A fitted model's guesses for known or invented materials (not calculations)

Q: What does ML-r2SCAN meta-GGA give for CaMgNi2In4 (#38)?
A: The intraband plasma energy at the r2SCAN level is 4.65 eV.

Task: estimate the ML-r2SCAN meta-GGA result for Bi2Cu3 (#166).
Answer: unscreened plasma frequency 6.52 eV

Task: estimate the ML-r2SCAN meta-GGA result for GdVNb2C4 (#10).
Answer: unscreened plasma frequency 3.81 eV

Task: estimate the ML-r2SCAN meta-GGA result for CrCo3Ni4 (I4/mmm).
Answer: unscreened plasma frequency 4.40 eV